Predictions of a model fitted to DFT for materials that may not exist (not simulated directly).

[ML-r2SCAN+rVV10] amorphous B0.69Al0.16Mg0.1Si0.05O0.983N0.328 (remark: a learned potential made the glass): density = 2.23 g/cm^3
[ML-r2SCAN+rVV10] amorphous La80As20 (at.%) (remark: a learned potential made the glass): density = 6.15 g/cm^3
[ML-r2SCAN+rVV10] amorphous Si0.81Ca0.19O0.402N0.939 (remark: a learned potential made the glass): density = 2.91 g/cm^3
[ML-r2SCAN+rVV10] amorphous Si0.83Zr0.17O0.332N1.112 (remark: a learned potential made the glass): density = 3.44 g/cm^3
[ML-r2SCAN+rVV10] amorphous Si0.71Y0.24Al0.05O0.742N0.742 (remark: a learned potential made the glass): density = 3.50 g/cm^3
[ML-r2SCAN+rVV10] amorphous Al74Fe20Zr6 oxynitride with 45% N (remark: a learned potential made the glass): density = 3.69 g/cm^3
[ML-r2SCAN+rVV10] amorphous (TiO2)0.693(Y2O3)0.222(B2O3)0.085 (remark: a learned potential made the glass): density = 4.28 g/cm^3
[ML-r2SCAN+rVV10] amorphous Sn17Si28Se55 (remark: a learned potential made the glass): density = 4.05 g/cm^3